Estimates, from a fitted model

# ML-estimated formation enthalpy [eV/atom]; ML-estimated average volume per atom [Å^3]; ML-estimated thermal conductivity [W/(m K)]; ML-estimated bulk modulus K [GPa]
Nb5Mn2, -0.05 16.27 23.1 200
BiSeCl, -0.67 27.4 0.98 30.0
Na6Al5, -0.03 24.4 28.2 27.5
La5Bi3, -0.97 33.5 2.39 54
Na2TiCl6 (sodium hexachlorotitanate), -1.93 25.0 1.03 16.0
Ni2TiZn (Fm-3m), -0.33 12.64 19.3 155
K2MgCl6, -1.80 25.8 1.17 15.5
FeI, -0.27 26.3 2.17 22.4
Na0.99Fe0.62Ni0.38O2, -1.72 10.56 5.3 122
tetragonal Mn0.29Sb0.71O2 (P42/mnm, tetragonal), -1.73 11.71 11.2 158
LiPd2F5, -1.92 12.35 3.09 56
Dy3Ga5, -0.72 21.2 14.0 78
BaY4S7, -2.40 24.3 1.55 68
KP2, -0.47 27.4 1.59 17.8
EuBr3, -2.03 30.1 1.14 23.8
K2BeBr4, -1.77 31.1 0.80 14.3
LuSH, -1.64 14.63 5.6 98
Lu2CuO4, -2.97 11.93 6.1 151
Y3Fe2, -0.05 23.3 1.89 57
K0.8Fe1.3Pt0.3SeS, -0.78 23.4 2.01 24.8
Nb3Si2, -0.67 15.84 24.6 197
IrPd, 0.07 14.26 104 266
Be2TeO4, -2.22 11.88 3.39 62
RbC3, 0.12 21.4 8.1 23.9
N2Ge2, -0.18 13.80 51 84
ZnIrF6, -1.97 12.75 2.39 25.9
Sr3Ge4, -0.59 27.5 4.69 47.0
Na4FeCuS2O10, -1.83 12.01 2.07 61
Ni3Au, 0.00 12.41 77 180
Eu3Gd4Ir4, -0.57 25.1 6.5 74
tetragonal Pt3Si (I-4, tetragonal), -0.59 14.46 4.98 241
TeSe2, -0.03 28.2 1.59 19.2